ML estimates for known or invented materials.

[ML-DFT-r2SCAN] rhombohedral CuAl2Cr3Te8 [R3m, rhombohedral], T = 300 K: CV/V = 1.46 MJ/(m³ K)